Surrogate-model predictions for real and hypothetical materials:

non-crystalline Al0.5H0.38W0.07O0.05 (mass density 1.916 g cm⁻³); ML-r2SCAN (remark: a learned potential made the glass); static k value 11.3
fcc silver, dilute S dopant; ML-r2SCAN; solution energy E_sol (elemental solute reference) 0.40 eV
In0.1875Ga0.8125As0.3125Sb0.6875/GaAsSb (81.25% Sb) interface (substrate: In0.75Al0.25As(001)); ML-HSE06 with spin–orbit coupling (remark: this method failed a lab check); conduction band discontinuity ΔEc (positive if higher in the second layer) 0.18 eV
Ba2MgGa2 [C2/m, no. 12]; ML-r2SCAN; E_f -0.37 eV/atom
CsAl3P6O20 [Aea2, no. 41]; ML-r2SCAN; isotopically pure average lattice thermal conductivity at 300 K (r2SCAN, BTE) 1.89 W/m·K
non-crystalline silicon magnesium niobium oxynitride (Mg/(Si+Mg+Nb) = 0.35, Nb/(Si+Mg+Nb) = 0.07, N/(N+O) = 0.05); ML-r2SCAN+rVV10 (remark: a learned potential made the glass); formation energy relative to the pure elements -2.85 eV/atom
Nd4GeO3 [Cmmm, no. 65]; ML-r2SCAN; plasma energy ħω_p (r2SCAN) 3.50 eV
non-crystalline Al0.53Y0.3Si0.17O1.58; ML-HSE06 (remark: a learned potential made the glass); predicted energy gap including band tails 5.43 eV
non-crystalline Al0.45Si0.45Ta0.1O1.82; ML-r2SCAN (remark: a learned potential made the glass); predicted energy gap including band tails 4.05 eV
tin(II) phosphite (SnHPO3) [Cc, no. 9]; ML-r2SCAN; average linear thermal expansivity at T = 300 K 15.8 10⁻⁶/K
SrRhSbO6 [P312, no. 149], 300 K; ML-r2SCAN; isotopically pure lattice thermal conductivity 5.8 W/m·K
ZnCdSe (12.5% Zn)/In0.25Al0.3125Ga0.4375As interface (substrate: Zn0.875Cd0.125Se(001)); ML-HSE06 with spin–orbit coupling (remark: this method failed a lab check); valence band discontinuity ΔEv (positive if higher in the first layer) -0.57 eV
FeGaF6 [R-3]; ML-r2SCAN+U and HSE06; electronic contribution to the dielectric constant 2.34
Sr12Sn3GePb4Cl12 [Cmmm, no. 65]; ML-r2SCAN+rVV10; E_f -1.95 eV/atom
Ba2NiAuGe2 [P-6m2, no. 187]; ML-r2SCAN; shear modulus μ 21.7 GPa
Ta4AlGa3 [P63/mmc], (10-10) surface; ML-r2SCAN; Ead of H using r²SCAN -0.96 eV